These calculated values have been blurred a little, so none is exact.

Property: work of separation; system: NiAl(110) on C(111) (diamond structure) (remark: this method failed its lab check); approximate r²SCAN+rVV10 value: 1.1 J m⁻².
The approximate r²SCAN+rVV10 with HSE06 band edges prediction for the CBM of NaYS2 relative to CaTe of rhombohedral NaYS2(10-14) on top of cubic CaTe(100) is about 0.0 eV.
Within approximate HSE06+SOC, the CBM of In0.25Al0.75As0.1875Sb0.8125 relative to Hg0.3125Mg0.6875S0.5Te0.5 for the interface of Hg0.3125Mg0.6875S0.5Te0.5 with In0.25Al0.75As0.1875Sb0.8125 on InAs(110) (remark: this method failed a lab check: barrier for electrons) comes to 0.71 eV.
Using approximate HSE06+SOC, we find that the VBM of In0.6875Ga0.3125P relative to MgS0.5625Se0.375Te0.0625 for the interface of InGaP (In content 68.75%) with MgS0.5625Se0.375Te0.0625 on In0.6875Ga0.3125P(110) is about 1.42 eV.
The approximate r2SCAN meta-GGA value of the binding energy of the complex for Ca_Hf^2- + In_Hf^- → (Ca_Hf-In_Hf)^3- (positive if bound) for Ca on Hf's site next to In on Hf's site in monoclinic HfO2 (P21/c) is about -0.25 eV.
System: Bi2Se3 on MoSe2; functional: approximate r²SCAN+rVV10 with HSE06 band edges; CBM of Bi2Se3 relative to MoSe2: -1.5 eV.
Estimated migration energy (E_m) for three-dimensional transport for vanadium diffusing interstitially in diamond-cubic germanium (Fd-3m, charge state +1, unpaired electrons: 4) (approximate HSE06 hybrid DFT): about 0.38 eV.
The (−/0) thermodynamic transition level above the valence band edge for the Zr-vacancy pair (Zr_Y–Vac_O) in cubic yttria, according to approximate HSE06 hybrid DFT, is 5.0 eV.
Note that the approximate HSE06 hybrid DFT binding energy of the complex for neutral pair from neutral constituents (positive if bound) for Te on Sb's site next to Te on Sb's site in zinc-blende GaSb (F-43m) is 0.14 eV.
Method: approximate r2SCAN meta-GGA; property: (0/+) thermodynamic transition level above the valence band edge; structure: the La-W pair (La_Zr–W_Hf) in HZO (Pc, atomically ordered alloy); value: about 2.5 eV.
The value we adopt for the approximate r2SCAN meta-GGA ΔE_m ([0 1 0] direction) of C diffusing interstitially in β-gallium(III) oxide (C2/m, charge state 0) is about 1.67 eV.
Result for Vac_Rh-mediated Re_Rh diffusion in fcc rhodium metal (Fm-3m), approximate r2SCAN meta-GGA level, E_b(sol–vac) (attraction positive): about -0.02 eV.
